A fitted model's guesses (not calculations)

BaCu2SnS4 (P3_121) was studied in ML-r²SCANh, where its predicted E_gap equals 1.56 eV.